Surrogate-model predictions

ML-predicted HSE06 run on baddeleyite-type HfO2, Sr at a site normally held by Hf immediately neighbouring substitutional Br on the O site finished: binding energy in the neutral charge state = 5.14 eV
ML-predicted HSE06 run on monoclinic ZrO2, N substituting for O next to P on the Zr site finished: binding energy evaluated at the host's own trapped hole's level = 0.78 eV